Properties predicted by machine learning for real and hypothetical materials (not simulated directly):

| formula | space group | system | method | remark | result |
|---|---|---|---|---|---|
| Y₃Ru₇Zn₂ | R-3m | - | ML-r²SCAN | - | E_f -0.3 eV atom⁻¹ |
| LuNiC₂ | Amm2 | - | ML-r²SCAN | - | E_f -0.4 eV atom⁻¹ |
| Y₂ZnTe₄ | Pnma | - | ML-r2SCAN+rVV10 | - | electron effective mass 0.5 m_0 |
| SrGaF₅ | P2₁2₁2₁ | Se_F | ML-r2SCAN with HSE06 band edges | further charges may be stable | E(+/0) - E_VBM 3.8 eV |